{"formula": "Ta2Al3Si6MoW3", "sg": "C2", "xc": "ML-r2SCAN", "formation enthalpy [eV atom⁻¹]": -0.4}
{"formula": "amorphous Li47Ga28Sn25 oxide", "xc": "ML-r2SCAN+rVV10", "remark": "a learned potential made the glass", "Young's modulus E [GPa]": 102}
{"formula": "Rb3K2GeO3(NH)(NH2)", "sg": "#1", "xc": "ML-r2SCAN", "predicted band gap [eV]": 2.4}
{"formula": "Ta42FeSe8(001) surface", "sg": "#2", "xc": "ML-r2SCAN", "work function [eV]": 3.9}